Surrogate-model predictions

1. MoO2(001) (P42/mnm)/ZrC(100) (Fm-3m) interface: ML-estimated r2SCAN+rVV10 work of separation 2.45 J/m²
2. KGa3(112) (I-4m2)/Na3OCl(100) (Pm-3m) interface: ML-estimated r2SCAN+rVV10 work of separation 0.87 J/m²
3. Fm-3m NaBr(100) on Pm-3m CsAu(110): ML-estimated r2SCAN+rVV10 work of separation 0.32 J/m²
4. Pd20Te7(11-20) (R-3)/Na(110) (Im-3m) interface: ML-estimated r2SCAN+rVV10 work of separation 1.46 J/m²